Rough figures, taken from calculations and perturbed at random.

If you need the transition level above valence band (0/-2) for the oxygen self-interstitial in monoclinic Hf1 O4 Zr1 (Pc, an ordered alloy), approximate hybrid DFT (HSE06) gives about 2.63 eV.
Modelling the Br interstitial at the interface between Si$_{0.5}$Ge$_{0.5}$ and the Si(110) substrate (1.19×10¹⁴ per cm²) (remark: another sort of site lies lower; the alloy is an ordered stand-in) with approximate DFT (r2SCAN), one finds that the segregation energy (from the interior of Si0.5Ge0.5) is -0.01 eV.
At the approximate hybrid DFT (HSE06) level, the transition level below conduction band (-3/-4) for a vacancy of Ge next to a vacancy of Ge in diamond-cubic Ge (Fd-3m) is 0.65 eV.
The approximate hybrid DFT (HSE06) number for the binding energy (positive if they attract) (between neutral defects) of the vacancy–hydrogen complex (V$_{\mathrm{Si}}$–H$_{\mathrm{i}}$) in tetragonal O4 Si1 Zr1 (I4$_{1}$/amd) (remark: the host may rearrange around v_Si–H_i(0); v_Si(0) can rearrange into a lower defect; the host may rearrange around v_Si(0); v_Si can rearrange into a lower defect) is about 5.94 eV.
With exchange and correlation described by approximate DFT (r2SCAN), the energy relative to the main interface site (in place of As, in the second atomic layer of GaAs) for Se in place of As at the interface of Al0.25Ga0.75As on GaAs(001) (1.56×10¹⁴ per cm²) is 0.0 eV.
Approximate hybrid DFT (HSE06) puts the metastable transition level above valence band (-1/-2) for the boron–hydrogen complex (B$_{\mathrm{Si}}$–H$_{\mathrm{i}}$) in α-quartz SiO$_{2}$ (P3$_{2}$21) (remark: B_Si–H_i(-2) is lower with its parts further apart; the host may rearrange around B_Si–H_i(-2)) at 5.87 eV.
Result for B on Si's site next to interstitial C in diamond cubic Si (Fd-3m), approximate hybrid DFT (HSE06) level, binding energy (positive if they attract) (between neutral defects): about 2.4 eV.
Result for the hafnium–yttrium complex (Hf$_{\mathrm{Zr}}$–Y$_{\mathrm{Zr}}$) in m-ZrO$_{2}$ (remark: the host may rearrange around Y_Zr(+1)), approximate PBE0 level, binding energy (positive if they attract) (Hf_Zr(0) + Y_Zr(+1) → Hf_Zr–Y_Zr(+1)): 0.2 eV.
According to approximate HSE06 + SOC, the hole barrier from the first layer into the second for AlAsP (6.25% P)/AlAsP (31.25% P), coherently strained to (001)-oriented GaAs equals -0.1 eV.
Question: For Bi in place of As at the interface of Al0.5Ga0.5As on GaAs(001) (1.56×10¹⁴ per cm²), what is the shift of the band offsets (Al0.5Ga0.5As less GaAs) in approximate DFT (r2SCAN)? Answer: 0.0 eV.
Note that the approximate hybrid DFT (HSE06) metastable transition level below conduction band (-3/-4) for the barium–strontium complex (Ba$_{\mathrm{Hf}}$–Sr$_{\mathrm{Hf}}$) in m-HfO$_{2}$ is 3.63 eV.
